Estimates from a network trained on simulations

Task: estimate the ML-r2SCAN result for the point defect Vac_O^0 in CdSc4Ge(AsO4)6 [Cm] (O-rich growth conditions).
Answer: formation enthalpy 1.86 eV

Q: What does ML-r2SCAN give for the point defect Vac_Mn^0 in LaMnRuGe2 [I-4m2] (Mn-rich growth conditions)?
A: The formation enthalpy is 1.22 eV.

Q: What does ML-r2SCAN give for the point defect Vac_O^0 in Nb2Cu2O2SeS [P4mm] (O-rich growth conditions)?
A: The formation enthalpy is 4.85 eV.

Q: What does ML-r2SCAN give for the point defect Vac_N^0 in Ta2PbN [P6_3/mmc] (N-rich growth conditions)?
A: The formation enthalpy is 2.12 eV.

Task: estimate the ML-r2SCAN result for the point defect Vac_O^0 in Y2Se2O [C2/m] (O-rich growth conditions).
Answer: formation enthalpy 6.61 eV

Task: estimate the ML-r²SCAN+U result for a neutral In vacancy in In7(PO4)6 [P-1] (In-rich).
Answer: formation enthalpy 0.17 eV

Task: estimate the ML-r²SCAN+rVV10 result for a neutral Li vacancy in Li4Zn3S5 [I-4m2] (Li-rich).
Answer: formation enthalpy 3.39 eV

Task: estimate the ML-r²SCAN+rVV10 result for the point defect Vac_Te^0 in BaAg2Te2 [P-3m1] (Te-rich growth conditions).
Answer: formation enthalpy 2.54 eV

Q: What does ML-r2SCAN give for the point defect Vac_O^0 in Sr3Fe2O6 [I4/mmm] (O-rich growth conditions)?
A: The formation enthalpy is 4.24 eV.

Task: estimate the ML-r2SCAN result for a neutral Be vacancy in Cs2BeGaF7 [Imma] (Be-rich).
Answer: formation enthalpy 11.81 eV

Q: What does ML-r²SCAN+rVV10 give for the point defect Vac_Se^0 in Tl2SnSe3 [P-1] (Se-rich growth conditions)?
A: The formation enthalpy is 1.23 eV.

Q: What does ML-r2SCAN give for the point defect Vac_Y^0 in Sr3Y2P4 [Cmcm] (Y-rich growth conditions)?
A: The formation enthalpy is 5.42 eV.

Task: estimate the ML-r2SCAN result for a neutral Se vacancy in Zr4PSe5 [C2/m] (Se-rich).
Answer: formation enthalpy 3.17 eV

Task: estimate the ML-r2SCAN result for the point defect Vac_Cr^0 in TaCrSi [C222_1] (Cr-rich growth conditions).
Answer: formation enthalpy 1.75 eV

Q: What does ML-r2SCAN give for the point defect Vac_Bi^0 in Zr3BBi [I4_1/a] (Bi-rich growth conditions)?
A: The formation enthalpy is 3.77 eV.

Q: What does ML-r2SCAN give for the point defect Vac_Fe^0 in CrFeCoGe [Imm2] (Fe-rich growth conditions)?
A: The formation enthalpy is 0.47 eV.

Q: What does ML-r²SCAN+rVV10 give for the point defect Vac_As^0 in CdAlSiAs3 [Cc] (As-rich growth conditions)?
A: The formation enthalpy is 2.98 eV.

Task: estimate the ML-HSE06 result for the point defect Vac_O^0 in Sr2FeO3 [Immm] (O-rich growth conditions).
Answer: formation enthalpy 4.87 eV

Task: estimate the ML-r2SCAN result for the point defect Vac_Ge^0 in ZnGeO3 [R3c] (Ge-rich growth conditions).
Answer: formation enthalpy 10.08 eV

Task: estimate the ML-r2SCAN result for a neutral In vacancy in Sr4InAsO8 [Cmmm] (In-rich).
Answer: formation enthalpy 7.06 eV

Task: estimate the ML-r2SCAN result for a neutral C vacancy in Ti6In2C [Fm-3m] (C-rich).
Answer: formation enthalpy 2.77 eV

Q: What does ML-r2SCAN give for the point defect Vac_Cs^0 in CsCuAl2Se4 [Ima2] (Cs-rich growth conditions)?
A: The formation enthalpy is 3.30 eV.

Q: What does ML-r2SCAN give for the point defect Vac_Zn^0 in W2ZnCl [Cmcm] (Zn-rich growth conditions)?
A: The formation enthalpy is 1.10 eV.

Q: What does ML-r²SCAN+rVV10 give for the point defect Vac_In^0 in K3In2As3 [Cmce] (In-rich growth conditions)?
A: The formation enthalpy is 2.70 eV.

Q: What does ML-r2SCAN give for a neutral N vacancy in Ge3InN [Pm-3m] (N-rich)?
A: The formation enthalpy is 0.56 eV.

Q: What does ML-r²SCAN+rVV10 give for the point defect Vac_Te^0 in LiZn2InTe4 [Cmcm] (Te-rich growth conditions)?
A: The formation enthalpy is 2.17 eV.

Q: What does ML-r²SCAN+U give for the point defect Vac_Mn^0 in Sc2MnO4 [Pnma] (Mn-rich growth conditions)?
A: The formation enthalpy is 2.74 eV.

Task: estimate the ML-r2SCAN result for a neutral O vacancy in Ag6GeO4(SeO4) [I41/amd] (O-rich).
Answer: formation enthalpy 1.31 eV

Q: What does ML-r2SCAN give for a neutral Ni vacancy in Ti3Ni [Pm-3n] (Ni-rich)?
A: The formation enthalpy is 3.13 eV.

Task: estimate the ML-r2SCAN result for the point defect Vac_N^0 in Hf4ZnN2 [C2/m] (N-rich growth conditions).
Answer: formation enthalpy 4.43 eV

Task: estimate the ML-r2SCAN result for the point defect Vac_Ga^0 in Ni2ZrGa [Fm-3m] (Ga-rich growth conditions).
Answer: formation enthalpy 2.53 eV

Q: What does ML-r2SCAN give for a neutral O vacancy in Mn7HfO12 [P63/mmc] (O-rich)?
A: The formation enthalpy is 3.43 eV.